single-layer ZrNCl supported on Ti(0001)
functional: ML-r2SCAN+rVV10
unrelaxed work of adhesion: 1.6 J/m²

single-layer HfSe₂ supported on Al(110)
functional: ML-r2SCAN+rVV10
unrelaxed work of adhesion: 0.6 J/m²

single-layer GaS supported on Nb(110)
functional: ML-r2SCAN+rVV10
unrelaxed work of adhesion: 4.6 J/m²

single-layer HfSe₂ supported on Ir(110)
functional: ML-r2SCAN+rVV10
unrelaxed work of adhesion: 1.6 J/m²

single-layer SnSe₂ supported on IrO₂(110)
functional: ML-r2SCAN+rVV10
unrelaxed work of adhesion: 0.7 J/m²

monolayer MoSSe (S side down) on Sn(101)
functional: ML-r2SCAN+rVV10
unrelaxed work of adhesion: 0.4 J/m²

single-layer MoSe₂ supported on NiAl(110)
functional: ML-r2SCAN+rVV10
unrelaxed work of adhesion: 0.7 J/m²

single-layer SnS supported on Bi(011̄2)
functional: ML-r2SCAN+rVV10
unrelaxed work of adhesion: 0.4 J/m²

single-layer arsenene supported on Ru(101̄0)
functional: ML-r2SCAN+rVV10
unrelaxed work of adhesion: 3.6 J/m²

single-layer BiOCl supported on TaC(100)
functional: ML-r2SCAN+rVV10
unrelaxed work of adhesion: 0.5 J/m²

single-layer MoS₂ supported on VSe₂
functional: ML-r2SCAN+rVV10
unrelaxed work of adhesion: 0.3 J/m²

single-layer arsenene supported on NbN(100)
functional: ML-r2SCAN+rVV10
unrelaxed work of adhesion: 1.4 J/m²

monolayer PtTe2 on TiTe2
functional: ML-r2SCAN+rVV10
unrelaxed work of adhesion: 0.3 J/m²

single-layer ZrSe₂ supported on Ni(111)
functional: ML-r2SCAN+rVV10
unrelaxed work of adhesion: 1.3 J/m²

single-layer MoSe₂ supported on Mo(100)
functional: ML-r2SCAN+rVV10
unrelaxed work of adhesion: 2.0 J/m²

single-layer ZrNCl supported on Cd(101̄0)
functional: ML-r2SCAN+rVV10
unrelaxed work of adhesion: 0.3 J/m²

single-layer antimonene supported on Zn(0001)
functional: ML-r2SCAN+rVV10
unrelaxed work of adhesion: 0.5 J/m²

single-layer MoSe₂ supported on IrO₂(110)
functional: ML-r2SCAN+rVV10
unrelaxed work of adhesion: 0.5 J/m²

monolayer PdSe2 on Pb(100)
functional: ML-r2SCAN+rVV10
unrelaxed work of adhesion: 0.5 J/m²

single-layer WSe₂ supported on VTe₂
functional: ML-r2SCAN+rVV10
unrelaxed work of adhesion: 0.3 J/m²

monolayer BiOBr on Cr(110)
functional: ML-r2SCAN+rVV10
unrelaxed work of adhesion: 0.9 J/m²

monolayer GaSe on Ru(0001)
functional: ML-r2SCAN+rVV10
unrelaxed work of adhesion: 1.1 J/m²

single-layer MoSe₂ supported on Ti(0001)
functional: ML-r2SCAN+rVV10
unrelaxed work of adhesion: 2.0 J/m²

monolayer Bi2Se3 on PtTe
functional: ML-r2SCAN+rVV10
unrelaxed work of adhesion: 0.3 J/m²